Estimated by a model fitted to DFT

[estimated HSE06] polar orthorhombic HfO2, Ti on Hf's site next to W on Hf's site: binding energy (positive if they attract) (Ti_Hf(-1) + W_Hf(0) → Ti_Hf–W_Hf(-1)) = 0.08 eV